# A fitted model's guesses

Q: What does ML-r2SCAN meta-GGA give for ZnSn$_2$N (space group P6$_3$/mmc, hexagonal)?
A: The resistivity ρ at 300 K is 21.8 uOhm cm.

Task: estimate the ML-DFT (PBEsol) result for In$_2$AsTe (space group P4/mmm, tetragonal).
Answer: resistivity ρ at 300 K 15.9 uOhm cm

Q: What does ML-r2SCAN meta-GGA give for Ti2AlB (space group P63/mmc)?
A: The resistivity ρ at 300 K is 19.2 uOhm cm.

Q: What does ML-r2SCAN meta-GGA give for Y6Hf2Mg2CdC2 (space group Amm2)?
A: The resistivity ρ at 300 K is 122 uOhm cm.

Task: estimate the ML-r2SCAN meta-GGA result for Pt$_5$OsTh$_5$LaBa$_2$ (space group I4/m, tetragonal).
Answer: resistivity ρ at 300 K 56 uOhm cm

Q: What does ML-r2SCAN meta-GGA give for BaCa (space group Pm$\bar{3}$m, cubic)?
A: The resistivity ρ at 300 K is 34.1 uOhm cm.

Task: estimate the ML-r2SCAN meta-GGA result for Sc$_5$GeSe$_5$ (space group C2/m, monoclinic).
Answer: resistivity ρ at 300 K 29.0 uOhm cm

Task: estimate the ML-r2SCAN meta-GGA result for Cu$_2$Mg$_6$La (space group P4/mmm, tetragonal).
Answer: resistivity ρ at 300 K 13.8 uOhm cm

Q: What does ML-r2SCAN meta-GGA give for AgRhLa (space group Cmcm, orthorhombic)?
A: The resistivity ρ at 300 K is 31.8 uOhm cm.

Q: What does ML-r2SCAN meta-GGA give for Pt$_{12}$Mn$_{23}$Ta$_9$Ho$_6$ (space group P$\bar{4}$3m, cubic)?
A: The resistivity ρ at 300 K is 151 uOhm cm.

Q: What does ML-r2SCAN meta-GGA give for MnSrGe$_2$ (space group Cmcm, orthorhombic)?
A: The resistivity ρ at 300 K is 71 uOhm cm.

Q: What does ML-r2SCAN meta-GGA give for Sn$_4$Rh$_5$ (space group Cmce, orthorhombic)?
A: The resistivity ρ at 300 K is 33.6 uOhm cm.